Machine-learning estimates, not calculations

monoclinic HfO2 in P21/c, Sc on Hf's site next to interstitial N
functional: ML-estimated HSE06 hybrid DFT
remark: shallow levels aren't counted
(+/0) level relative to the valence band maximum: 2.31 eV

alpha-aluminum oxide in R3̄c, Crᵢ–Sr_Al
functional: ML-estimated HSE06 hybrid DFT
E_bind ((Sr_Al-Crᵢ)³⁺ from Sr_Al⁰ + Crᵢ³⁺, positive means attraction): 0.93 eV

silicon carbide in F4̄3m, vacancy-assisted diffusion of substitutional Na on C sites, 3C, singly positive
functional: ML-r2SCAN meta-GGA
migration barrier: 5.35 eV